Estimated by a model fitted to DFT

Formula	Symmetry	Case	Method	Remark	Result
4H-silicon carbide	P6_3mc	silicon-on-carbon antisite defect complexed with an interstitial chlorine atom	estimated DFT-HSE06	-	pair binding energy (energy cost of separating the pair) for Si_C× + Cl_i• -> (Si_C–Cl_i)• 0.62 eV
zincblende zinc(II) sulfide	F-43m	gallium interstitial migration, +1 charge state	ML-estimated DFT-r2SCAN	-	migration barrier 0.94 eV
w-aluminum nitride	-	gallium substitutional on aluminum complexed with an antimony substitutional on aluminum	surrogate DFT-HSE06	-	pair binding energy (energy cost of separating the pair) for neutral defects 0.06 eV
bixbyite indium sesquioxide	-	molybdenum substitutional on indium complexed with a selenium substitutional on oxygen	ML-predicted DFT-HSE06	-	pair binding energy (energy cost of separating the pair) for Fermi level at the host's own trapped hole's level -3.58 eV
cubic yttrium(III) oxide	-	silicon substitutional on yttrium complexed with an interstitial copper atom	ML-estimated DFT-HSE06	-	pair binding energy (energy cost of separating the pair) for Si_Y′ + Cu_i′ -> (Si_Y–Cu_i)′′ 1.55 eV
BN	F-43m	Ca on B's site next to Sn on B's site	estimated DFT-HSE06	-	pair binding energy (energy cost of separating the pair) for Ca_B• + Sn_B• -> (Ca_B–Sn_B)•• 0.27 eV
zincblende gallium(III) arsenide	-	boron substitutional on gallium complexed with a molybdenum substitutional on gallium	ML-estimated DFT-HSE06	-	pair binding energy (energy cost of separating the pair) for B_Ga× + Mo_Ga•• -> (B_Ga–Mo_Ga)•• -0.04 eV
monoclinic hafnium dioxide	-	indium substitutional on hafnium complexed with a hafnium vacancy	surrogate DFT-HSE06	shallow levels aren't counted	trap level Et − Ev (+1/0) 0.66 eV
Sc2O3	Ia-3	Sn migration by the interstitial mechanism, bixbyite, charge +2	surrogate DFT-HSE06	-	migration barrier 1.66 eV
alpha-quartz silicon dioxide	P3_221	interstitial potassium atom complexed with an interstitial potassium atom	ML-DFT-HSE06	shallow levels aren't counted	trap level Et − Ev (+2/0) 5.05 eV
rutile germanium oxide	P4_2/mnm	carbon interstitial migration, neutral	ML-estimated DFT-HSE06	-	migration barrier 1.83 eV
diamond cubic silicon	Fd-3m	substitutional phosphorus impurity complexed with an interstitial iron atom	ML-estimated DFT-HSE06	shallow levels aren't counted	trap level Et − Ev (+1/0) 1.12 eV
cubic diamond (carbon)	-	substitutional boron impurity complexed with an interstitial copper atom	ML-estimated DFT-HSE06	-	pair binding energy (energy cost of separating the pair) for neutral defects 5.08 eV
alpha-Al2O3	R-3c	Ca on Al's site next to Na on Al's site	ML-estimated DFT-HSE06	shallow levels aren't counted	trap level Et − Ev (+2/+1) 0.42 eV
anatase titania	I4_1/amd	palladium interstitial migration, +3 charge state	ML-predicted DFT-HSE06	-	migration barrier 1.26 eV
zincblende indium(III) phosphide	F-43m	tungsten interstitial migration, +1 charge state	ML-DFT-r2SCAN	-	migration barrier 1.07 eV
2H-molybdenum(IV) sulfide	-	copper substitutional on molybdenum complexed with a tantalum substitutional on molybdenum	ML-predicted DFT-HSE06	-	pair binding energy (energy cost of separating the pair) for Fermi level in the middle of the gap -0.27 eV
β-gallia	C2/m	yttrium substitutional on gallium complexed with an interstitial chromium atom	surrogate DFT-HSE06	-	pair binding energy (energy cost of separating the pair) for Y_Ga× + Cr_i•• -> (Y_Ga–Cr_i)•• 0.07 eV
zincblende Si0.5Ge0.5	F-43m	magnesium substitutional on silicon complexed with a germanium vacancy, long-range-ordered alloy	estimated DFT-HSE06	-	pair binding energy (energy cost of separating the pair) for Mg_Si′ + V_Ge× -> (Mg_Si–V_Ge)′ 1.71 eV
alpha-gallium(III) nitride	-	rhenium substitutional on gallium complexed with an yttrium substitutional on gallium	ML-predicted DFT-HSE06	-	pair binding energy (energy cost of separating the pair) for neutral defects 0.24 eV
fluorite calcium fluoride	-	rhenium substitutional on calcium complexed with a fluorine vacancy	ML-DFT-HSE06	-	pair binding energy (energy cost of separating the pair) for neutral defects 1.17 eV
β-silicon nitride	-	phosphorus substitutional on silicon complexed with a tantalum substitutional on silicon	surrogate DFT-HSE06	shallow levels aren't counted	trap level Et − Ev (-1/-2) 4.44 eV
cubic gallium(III) phosphide	-	chlorine substitutional on phosphorus complexed with an indium substitutional on gallium	ML-predicted DFT-HSE06	-	pair binding energy (energy cost of separating the pair) for Cl_P× + In_Ga× -> (Cl_P–In_Ga)× 0.43 eV
2H-tungsten disulphide	P6_3/mmc	aluminum substitutional on tungsten complexed with a selenium substitutional on sulfur	ML-estimated DFT-HSE06	-	pair binding energy (energy cost of separating the pair) for Al_W′′ + Se_S× -> (Al_W–Se_S)′′ 0 eV